Compound  Space group  Case  Functional  Lattice contribution to the thermal diffusivity [mm²/s]
FrNiCl3  P6_3/mmc  at 300 K  ML-r2SCAN+U+rVV10  1.38
Sc3Cr2PO9  Pmm2  at 300 K  ML-r2SCAN+U  1.98
CoSbS4  I4_1md  at 300 K  ML-r2SCAN+U  7.1
CaSnSi2Sb4  I-4  at 300 K  ML-DFT-r2SCAN  0.70
Ga5As3Se3  Pmm2  at 300 K  ML-DFT-r2SCAN  6.1
Cd2OS  Pnma  at 300 K  ML-DFT-r2SCAN  0.92
CdBr2  R-3m  at 300 K  ML-r2SCAN+U+rVV10  1.33
Rb2CdSiSe4  P-1  at 300 K  ML-r2SCAN+rVV10  0.359
NiMnIn2O6  P2_1/c  at 300 K  ML-r2SCAN+rVV10  1.15
MgSnAsP  R3m  at 300 K  ML-r2SCAN+rVV10  12.2
Tl2SbPS4  P1  at 300 K  ML-r2SCAN+rVV10  0.280
Ba3PdCa2P2O12  P1  at 300 K  ML-DFT-r2SCAN  0.56
RbAgThSe3  Cmcm  at 300 K  ML-r2SCAN+rVV10  1.09
Ta2Co2GaSb  I-42d  at 300 K  ML-DFT-r2SCAN  7.1
NiISbO6  P4_2nm  at 300 K  ML-r2SCAN+U  4.7
BaCe2CoS5  I4/mcm  at 300 K  ML-DFT-r2SCAN  0.70
Au2ZnSiTe4  Pm  at 300 K  ML-DFT-r2SCAN  0.63
HgBeTe2  Pmn2_1  at 300 K  ML-DFT-r2SCAN  1.25
AuCu3O2  P-3m1  at 300 K  ML-DFT-r2SCAN  1.08
rock-salt NaH  -  at 300 K  ML-DFT-r2SCAN  7.8
RbMnN  P4/nmm  at 300 K  ML-r2SCAN+rVV10  3.80
CdGeSe3  C2221  at 300 K  ML-r2SCAN+rVV10  1.20
BiCoMn2O6  P21/m  at 300 K  ML-r2SCAN+U  1.17
GeTe2  Fdd2  at 300 K  ML-r2SCAN+rVV10  0.301